Surrogate-model predictions

crystal & theory & work of separation [J/m²] \\
\hline
hexagonal Ti(10-11)/trigonal ZrTe2(0001) & surrogate r2SCAN+rVV10 & 1.95 \\
Fm-3m Na2Te(110) on P2/c YTaO4(010) & surrogate r2SCAN+rVV10 & 0.5 \\
cubic HoTl(110)/tetragonal Hf2Ge(112) & surrogate r2SCAN+rVV10 & 2.7 \\
rhombohedral CrI3(0001)/hexagonal Al5C3N(0001) & surrogate r2SCAN+rVV10 & 0.43 \\